ML-r²SCAN predicts that the (0 0 1) surface of CaAu6Al3 in P1 has a workfunction of 4.21 eV.
ML-r²SCAN gives the (10-10) surface of ZrMn3B2 in P6/mmm a workfunction of 3.95 eV.
ML-r²SCAN predicts that the (112) surface of CoSi4Ag2Mo in P4/mmm has a workfunction of 4.62 eV.
ML-r²SCAN predicts that the (3 1 -1) surface of Zr2Pt3Cd in C2/m has a workfunction of 4.12 eV.